Estimates from a network trained on simulations (not simulated directly).

a Mg₂PdO₄(110) slab in Cmmm, No. 65 (from the bulk band edges) was studied in ML-r2SCAN, where its electron affinity equals 2.54 eV. A (210) slab of K₂PtI₆ (potassium iodoplatinate) in Fm-3m, No. 225 (from the bulk band edges) was studied in ML-HSE06, where its electron affinity equals 5.31 eV.